| Crystal | Theory | Remark | Result |
|---|---|---|---|
| Al0.125In0.875Sb/InSb heterostructure grown on CdTe(001) | ML-HSE06 with spin–orbit coupling | this method failed a lab check | conduction-band edge of InSb above that of In0.875Al0.125Sb -0.14 eV |
| MgTe0.6875S0.3125/MgSe heterostructure grown on GaSb(001) | ML-HSE06 with spin–orbit coupling | this method failed a lab check | conduction-band edge of MgSe above that of MgS0.3125Te0.6875 -0.29 eV |
| GaSb0.6875As0.3125/In0.25Al0.6875Ga0.0625As heterostructure grown on InAs(001) | ML-HSE06 with spin–orbit coupling | this method failed a lab check | conduction-band edge of In0.25Al0.6875Ga0.0625As above that of GaAs0.3125Sb0.6875 0.27 eV |
| In0.3125Ga0.6875As0.3125Sb0.6875/InP heterostructure grown on GaSb(110) | ML-HSE06 with spin–orbit coupling | this method failed a lab check | conduction-band edge of InP above that of In0.3125Ga0.6875As0.3125Sb0.6875 -0.23 eV |
| In0.0625Al0.75Ga0.1875N/In0.0625Ga0.9375N on ZnO(0001) | ML-HSE06 with spin–orbit coupling | this method failed a lab check | conduction-band edge of In0.0625Ga0.9375N above that of In0.0625Al0.75Ga0.1875N -0.84 eV |
| In0.8125Al0.125Ga0.0625P/Al0.6875Ga0.3125As0.4375Sb0.5625 heterostructure grown on GaSb(001) | ML-HSE06 with spin–orbit coupling | this method failed a lab check | conduction-band edge of Al0.6875Ga0.3125As0.4375Sb0.5625 above that of In0.8125Al0.125Ga0.0625P 0.58 eV |
| GaSb0.375As0.625/In0.8125Ga0.1875As0.3125P0.6875 heterostructure grown on GaSb(001) | ML-HSE06 with spin–orbit coupling | this method failed a lab check | conduction-band edge of In0.8125Ga0.1875As0.3125P0.6875 above that of GaAs0.625Sb0.375 -0.01 eV |
| GaP0.3125Sb0.6875/InP on GaAs0.5P0.5(110) | ML-HSE06 with spin–orbit coupling | this method failed a lab check | conduction-band edge of InP above that of GaP0.3125Sb0.6875 -0.09 eV |
| Ga0.625In0.375As/In0.0625Al0.9375As0.5625Sb0.4375 heterostructure grown on GaSb(001) | ML-HSE06 with spin–orbit coupling | this method failed a lab check | conduction-band edge of In0.0625Al0.9375As0.5625Sb0.4375 above that of In0.375Ga0.625As 0.99 eV |
| AlAs/Si0.6875Ge0.28125Sn0.03125 heterostructure grown on GaAs(110) | ML-HSE06 with spin–orbit coupling | this method failed a lab check | conduction-band edge of Si0.6875Ge0.28125Sn0.03125 above that of AlAs -0.23 eV |
| Ga0.5In0.5Sb/In0.1875Al0.125Ga0.6875Sb heterostructure grown on InAs(001) | ML-HSE06 with spin–orbit coupling | this method failed a lab check | conduction-band edge of In0.1875Al0.125Ga0.6875Sb above that of In0.5Ga0.5Sb 0.15 eV |
| InP0.9375As0.0625/GaSb heterostructure grown on InP(001) | ML-HSE06 with spin–orbit coupling | this method failed a lab check | conduction-band edge of GaSb above that of InAs0.0625P0.9375 0.58 eV |